ML estimates for materials that may not exist (not calculations):

- Fe1 O1 S1 in P2₁/c, No. 14: ML-r2SCAN (remark: without LO-TO splitting) highest zone-center phonon 562 cm⁻¹
- ordered Rb₁.₅K₁.₅MoO₃F₃ in R3̄, No. 148: ML-r2SCAN (remark: without LO-TO splitting) highest zone-center phonon 890 cm⁻¹
- Ba2 Ir1 N1 O3 in Fmmm, No. 69: ML-PBEsol+U (remark: without LO-TO splitting) highest zone-center phonon 1008 cm⁻¹
- Ac2 Fe2 O7 Sr1 in I4mm, No. 107: ML-r2SCAN+U (remark: without LO-TO splitting) highest zone-center phonon 649 cm⁻¹
- Ni1 O6 Sb1 Sc2 in P1̄, No. 2: ML-r2SCAN+U (remark: without LO-TO splitting) highest zone-center phonon 671 cm⁻¹
- CsY2CuSe4 in Imm2: ML-r2SCAN+rVV10 (remark: without LO-TO splitting) highest zone-center phonon 220 cm⁻¹
- Al4Te3S3 in I-42d: ML-r2SCAN (remark: without LO-TO splitting) highest zone-center phonon 466 cm⁻¹
- Rb2SiNF9 in Fm-3m: ML-r2SCAN (remark: without LO-TO splitting) highest zone-center phonon 1074 cm⁻¹
- Mg1 Pd2 Zr1 in Fm3̄m, No. 225: ML-r2SCAN (remark: without LO-TO splitting) highest zone-center phonon 229 cm⁻¹
- Cu3TaSe4 in P-43m: ML-HSEsol (remark: without LO-TO splitting) highest zone-center phonon 291 cm⁻¹
- RuSi in Pm-3m: ML-r2SCAN (remark: without LO-TO splitting) highest zone-center phonon 270 cm⁻¹
- Cs2Se3O10 in C2/c: ML-r2SCAN (remark: without LO-TO splitting) highest zone-center phonon 982 cm⁻¹
- Ba2Cu2NpSe5 in Cm: ML-r2SCAN+rVV10 (remark: without LO-TO splitting) highest zone-center phonon 217 cm⁻¹
- Sn2B2AsPS2 in P3m1: ML-r2SCAN+rVV10 (remark: without LO-TO splitting) highest zone-center phonon 778 cm⁻¹
- Mg2ScNbCd4GeO12 in Cc: ML-r2SCAN (remark: without LO-TO splitting) highest zone-center phonon 765 cm⁻¹
- NaLiMg2Al(PO4)3 in Iba2: ML-r2SCAN (remark: without LO-TO splitting) highest zone-center phonon 1180 cm⁻¹
- Al2 Cl8 Zn1 in F222, No. 22: ML-r2SCAN+rVV10 (remark: without LO-TO splitting) highest zone-center phonon 536 cm⁻¹
- Co3 Cs1 Mg1 Pb4 Pd2 in P3m1, No. 156: ML-r2SCAN (remark: without LO-TO splitting) highest zone-center phonon 244 cm⁻¹
- O5 Ra2 W1 in P4mm, No. 99: ML-r2SCAN (remark: without LO-TO splitting) highest zone-center phonon 851 cm⁻¹
- C₄H₈BNaO₄ in C2/c, No. 15: ML-r2SCAN (remark: without LO-TO splitting) highest zone-center phonon 3183 cm⁻¹
- O6 Sr1 U1 Zn2 in P2₁/c, No. 14: ML-r2SCAN (remark: without LO-TO splitting) highest zone-center phonon 751 cm⁻¹
- Mn1 S1 in P2/m, No. 10: ML-r2SCAN+rVV10 (remark: without LO-TO splitting) highest zone-center phonon 284 cm⁻¹
- K2La2Mg5SnTe4S7 in C2/m: ML-r2SCAN+rVV10 (remark: without LO-TO splitting) highest zone-center phonon 379 cm⁻¹
- RbNiF3 in Pm-3m: ML-r2SCAN (remark: without LO-TO splitting) highest zone-center phonon 398 cm⁻¹
- ordered KCu₃Te₀.₅Se₂.₅ in I4̄2m, No. 121: ML-r2SCAN (remark: without LO-TO splitting) highest zone-center phonon 240 cm⁻¹
- Cd1 Se3 Zn2 in Cc, No. 9: ML-r2SCAN+rVV10 (remark: without LO-TO splitting) highest zone-center phonon 225 cm⁻¹
- Cd2 Cu3 Mg3 O24 Pb1 V6 in P1, No. 1: ML-r2SCAN+U (remark: without LO-TO splitting) highest zone-center phonon 932 cm⁻¹
- ZnAl4O7 in C2/c: ML-r2SCAN (remark: without LO-TO splitting) highest zone-center phonon 937 cm⁻¹
- Rb3AgTh2O6 in C2/c: ML-r2SCAN (remark: without LO-TO splitting) highest zone-center phonon 590 cm⁻¹
- Al4 Cd1 S1 Sb4 in R3m, No. 160: ML-r2SCAN+rVV10 (remark: without LO-TO splitting) highest zone-center phonon 424 cm⁻¹
- In4 Mg1 S8 Sn1 in R3m, No. 160: ML-r2SCAN (remark: without LO-TO splitting) highest zone-center phonon 343 cm⁻¹
- CAl3(BO3)4 in R32: ML-r2SCAN+U (remark: without LO-TO splitting) highest zone-center phonon 1490 cm⁻¹